Surrogate-model predictions

formula  method  remark  result
rhombohedral AgScO2(0001) covered by CsCl-type PrHg(110)  ML-r2SCAN+rVV10  this method failed a lab check: work of separation  work of separation (WoS) 2.7 J/m2
tetragonal BaTiO3(110) covered by marcasite-type NiSb2(110)  ML-r2SCAN+rVV10  this method failed a lab check: work of separation  work of separation (WoS) 0.8 J/m2
Fm-3m Co(110) on P-3m1 MgBe2N2(0001)  ML-r2SCAN+rVV10  this method failed a lab check: work of separation  work of separation (WoS) 2 J/m2
orthorhombic RuP2(010) covered by ZrSi2-type HfGe2(010)  ML-r2SCAN+rVV10  this method failed a lab check: work of separation  work of separation (WoS) 2.5 J/m2
TiN(001) on Ti-terminated Ti5Si3(0001)  ML-r2SCAN+rVV10  this method has passed no lab check, and failed one on pairs that react  interfacial cleavage energy 2.2 J/m2
P212121 GeF2(011) on Pnnm CaBr2(110)  ML-r2SCAN+rVV10  -  work of separation (WoS) 0.4 J/m2
tetragonal Si3Ge(112) [diamond structure (110)] covered by hexagonal ZrB2(10-11)  ML-r2SCAN+rVV10  this method failed a lab check: work of separation  work of separation (WoS) 2.6 J/m2
Fm-3m BaSe(100) on R-3m LaCuO2(11-20)  ML-r2SCAN+rVV10  -  work of separation (WoS) 0.6 J/m2